# Values estimated by a neural network for real and hypothetical materials

compound & theory & remark & estimated Tauc gap [eV] \\
\hline
tantalum aluminum tungsten oxide glass (Ta$_{0.77}$Al$_{0.17}$W$_{0.06}$O$_{2.36}$) & ML-r2SCAN with HSE06's shift & a learned potential made the glass; this method failed a lab check & 4.5 \\
LaSiHfON glass (29.2 at.% La, 9.1 at.% Si, 7.3 at.% Hf, 9.8 at.% O and 44.6 at.% N) & ML-r2SCAN with HSE06's shift & a learned potential made the glass; this method failed a lab check & 2.8 \\
tantalum aluminum oxide glass (Al/(Ta+Al) = 0.41) & ML-r2SCAN with HSE06's shift & a learned potential made the glass; this method failed a lab check & 4.9 \\
Ge-Te-O glass (cation ratio Ge:Te = 56:44) & ML-r2SCAN with HSE06's shift & a learned potential made the glass; this method failed a lab check & 4.0 \\
tungsten phosphorus oxide glass (W$_{0.89}$P$_{0.11}$O$_{2.945}$) & ML-r2SCAN with HSE06's shift & a learned potential made the glass; this method failed a lab check & 3.9 \\
amorphous Si48Ge29Ir12Al11 oxide & ML-r2SCAN with HSE06's shift & a learned potential made the glass; this method failed a lab check & 5.1 \\
amorphous Y76Sr24 oxynitride with 7% N & ML-r2SCAN with HSE06's shift & a learned potential made the glass; this method failed a lab check & 3.6 \\
amorphous Si59Ba41 oxide & ML-r2SCAN with HSE06's shift & a learned potential made the glass; this method failed a lab check & 6.0 \\
SiON glass (35.9 at.% Si, 48.7 at.% O and 15.4 at.% N) & ML-r2SCAN with HSE06's shift & a learned potential made the glass; this method failed a lab check & 5.6 \\
amorphous Ga33Si7Te60 & ML-r2SCAN with HSE06's shift & a learned potential made the glass; this method failed a lab check & 1.0 \\
tantalum magnesium silicon strontium oxide glass (Mg/(Ta+Mg+Si+Sr) = 0.24, Si/(Ta+Mg+Si+Sr) = 0.23, Sr/(Ta+Mg+Si+Sr) = 0.14) & ML-r2SCAN with HSE06's shift & a learned potential made the glass; this method failed a lab check & 5.1 \\
Ti-Si-Hf-O glass (cation ratio Ti:Si:Hf = 45:33:22) & ML-r2SCAN with HSE06's shift & a learned potential made the glass; this method failed a lab check & 4.4 \\
aluminum hafnium oxide glass (Al$_{0.96}$Hf$_{0.04}$O$_{1.52}$) & ML-r2SCAN with HSE06's shift & a learned potential made the glass; this method failed a lab check & 5.8 \\
amorphous Te45Si24Zr24Zn7 oxide & ML-r2SCAN with HSE06's shift & a learned potential made the glass; this method failed a lab check & 4.0 \\
amorphous Hf56Al25Ta19 oxide & ML-r2SCAN with HSE06's shift & a learned potential made the glass; this method failed a lab check & 5.0 \\
amorphous Hf59Ba41 oxynitride with 25% N & ML-r2SCAN with HSE06's shift & a learned potential made the glass; this method failed a lab check & 3.6 \\